A fitted model's guesses for known or invented materials (not simulated directly)

| formula | symmetry | case | theory | remark | result |
|---|---|---|---|---|---|
| MgCd3Ge2Te3Se3 | R3m | - | ML-DFT-r2SCAN | - | r2SCAN electronic dielectric constant 11.1 |
| CuIn₄Cr₂LiO₁₂ | P1̄ | calculated at 300 K | ML-r2SCAN+U | - | isotopically pure lattice thermal conductivity 3.5 W/m·K |
| Ca2F3H | C2/m | - | ML-r2SCAN+rVV10 | - | effective mass of electrons 1.11 m0 |
| FeSb (110) (F4̄3m) contacted by YPt₃ (110) (Pm3̄m) | - | - | ML-r2SCAN+rVV10 with HSE06 band edges | this method failed a lab check | φ_Bn 0.72 eV |